Surrogate-model predictions for possibly hypothetical materials.

Calculations on CoSe2Ta in P2_1/c, no. 14 with ML-r2SCAN+rVV10 yield a resistivity times mean free path of 273 ×10⁻¹⁶ Ω m².